At the ML-r2SCAN level, the (100) surface plane of tetragonal MoPd4 (#87) shows a work function φ of 4.64 eV.
At the ML-r2SCAN+rVV10 level, the (110) surface plane of cubic Zr2TcAu (#225) shows a work function φ of 4.19 eV.
According to ML-r2SCAN, the (110) surface plane of cubic SrCaMgIn (#216) has a work function φ of 3.06 eV.
At the ML-r2SCAN level, the (110) surface plane of tetragonal NiRh3Al4 (#139) shows a work function φ of 4.88 eV.
At the ML-r2SCAN level, the (101) surface plane of orthorhombic Pd2GaIr3 (#54) shows a work function φ of 4.98 eV.
According to ML-r2SCAN, the (110) surface plane of cubic TaMnIn2C2 (#221) has a work function φ of 4.01 eV.
At the ML-r2SCAN level, the (11-20) surface plane of hexagonal TbPr2Cd3Ag2Pb2 (#194) shows a work function φ of 3.83 eV.
According to ML-r2SCAN, the (310) surface of Y4TeAuSi4 (P4/m) has a work function φ of 3.69 eV.
According to ML-r2SCAN, the (001) surface of Er2NiIn4Si2 (I4/mmm) has a work function φ of 3.71 eV.
At the ML-r2SCAN level, the (100) surface plane of cubic Cu12FeRh3S16 (#217) shows a work function φ of 5.54 eV.
At the ML-r2SCAN level, the (101) surface of Ca2Mg3Al2P2Ir4 (P4mm) shows a work function φ of 3.48 eV.
At the ML-r2SCAN level, the (023) surface plane of orthorhombic Cr2FeNi (#35) shows a work function φ of 4.43 eV.